At the ML-r2SCAN meta-GGA level, amorphous SiO2/HfO2 with an oxide layer of 75% La and 25% Sr (remark: a learned potential made the glass; this method failed a lab check; the HfO2 is largely crystalline) shows a threshold voltage shift of -0.815 V.
According to ML-r2SCAN meta-GGA, V2B10W3 (Cm, no. 8) has a shear modulus G of 243 GPa.
At the ML-r2SCAN meta-GGA level, Co in dilute solid solution in Sn (Fd-3m, no. 227) shows a dissolution energy from the elemental solute of 2.06 eV.
According to ML-r²SCAN with hybrid band edges, Al0.7La0.3O1.5/4H-SiC (remark: a learned potential made the glass; this method failed a lab check) has a conduction-band edge of Al0.7La0.3O1.5 above that of 4H-SiC of 1.01 eV.
According to ML-r²SCAN+rVV10, amorphous Ge21Se49Te30 (remark: a learned potential made the glass) has a formation energy per atom of -0.07 eV atom⁻¹.
According to ML-r²SCAN+rVV10 with HSE06 band edges, the TaSi2(10-10) (P6422)/Al2O3(0001) (R-3c) contact (remark: this method failed a lab check) has a barrier height Φ_Bn of 3.90 eV.
According to ML-r2SCAN meta-GGA, CaPt2AuO6 (Cmmm) has an E_f of -1.08 eV atom⁻¹.
At the ML-r2SCAN meta-GGA level, HfMo4N5 (Immm, no. 71) shows a shear modulus G of 166 GPa.
According to ML-r²SCAN+U, with HSE06's ε∞, V2KO4 (C2/c, no. 15) has a static ε_r of 13.8.
At the ML-r2SCAN meta-GGA level, Ni9V2Si (P4/mmm, no. 123) shows a shear modulus G of 105 GPa.
According to ML-r²SCAN+rVV10, Bi3InPt4Ba2 (P-4m2, no. 115) has an estimated band-gap energy of 0.00 eV.
According to an ML model of the study of adsorption in HSE06+D4 (starting from r²SCAN's structures), the Al2AgNaS4 (0 1 0) surface (Pc, no. 7) has a HSE06+D4 adsorption energy of hydrogen of 1.02 eV.
According to ML-r2SCAN meta-GGA, the Zn4Mo2Er (1 0 1) surface (I4/mmm, no. 139) has a NH3 adsorption energy (r2SCAN) of -1.14 eV.
At the ML-r²SCAN+rVV10 level, a-B0.67Sr0.33O0.626N0.472 (remark: a learned potential made the glass) shows an E of 56 GPa.
At the ML-r2SCAN meta-GGA level, BaMgScZr2 (R-3m) shows an estimated band-gap energy of 0.00 eV.
According to ML-r²SCAN with HSE06's shift, a-Si9In26Se65 (remark: a learned potential made the glass; this method failed a lab check) has an estimated Tauc gap of 1.58 eV.